# Properties predicted by machine learning for known or invented materials

ML-DFT (r2SCAN) run on Al3Co6Pd2F23 (I-4), at 300 K finished: heat capacity weighted anharmonic linewidth percent of frequency = 3.59
ML-r²SCAN+rVV10 run on IrAsSe (No. 4), 300 K finished: heat capacity weighted anharmonic linewidth percent of frequency = 0.23
ML-DFT (r2SCAN) run on Sr3Ca2Sn2N6 (No. 15), 300 K finished: heat capacity weighted anharmonic linewidth percent of frequency = 2.94
ML-r²SCAN+rVV10 run on Rb2CuS2 (No. 71), 300 K finished: heat capacity weighted anharmonic linewidth percent of frequency = 3.57